Within ML-HSE06 hybrid DFT, the Mo3O13Rb7 (1-11) surface (space group P-1) (from the bulk band edges) is found to have an ionization potential of 5.84 eV. Within ML-r2SCAN+rVV10 with HSE06 band edges, ML arsenene contacted by Co(10-10) (remark: this method failed a lab check) is found to have an n-type SBH of 0.82 eV. Within ML-r2SCAN meta-GGA, the NbSiSm (10-13) surface (space group P-3m1) is found to have a workfunction of 3.42 eV. Ca2Pd9Si6Ti3 (space group P-6m2) was studied in ML-r2SCAN meta-GGA, where its modulus of elasticity in shear equals 60 GPa. Within ML-DFT (PBEsol), Li3Ta2C6 (space group Fmm2) is found to have a formation enthalpy of -0.17 eV per atom. Within ML-r2SCAN+rVV10, cubic CaF2(111) on cubic BaZrO3(100) (remark: this method failed a lab check) is found to have a work of separation W_sep of 0.79 J m-2. the CaHfO3/Pb0.5Sr0.5HfO3 heterojunction on SrTiO3(001) was studied in an ML model of a dielectric-dependent hybrid+SOC (remark: this method failed a lab check), where its valence band offset Ev(first layer) − Ev(second layer) equals -1.15 eV. Within ML-r2SCAN meta-GGA, TlC3H3O4N2·H2O (space group Pnnm) is found to have a modulus of elasticity in shear of 7.0 GPa.